ML-DD-RSH-CAM predicts that an Al substitutional on Zn (Al_Zn) in Pt3ZnO7 in R-3 (remark: further charges may be stable) has a trap level Et − Ev (0/+) of 2.93 eV.
ML-r2SCAN with HSE06 band edges gives an Al substitutional on Be (Al_Be) in BeZn3O4 in Pmn2_1 (remark: further charges may be stable) a trap level Et − Ev (0/+) of 3.46 eV.
ML-HSE predicts that a Te-site vacancy (V_Te) in SnMgTeO6 in P312 (remark: further charges may be stable) has a trap level Et − Ev (0/+) of 2.01 eV.
ML-r2SCAN with HSE06 band edges gives a H substitutional on O (H_O) in Ag2SeO3 in P2_1/c (remark: further charges may be stable) a trap level Et − Ev (0/+) of 1.81 eV.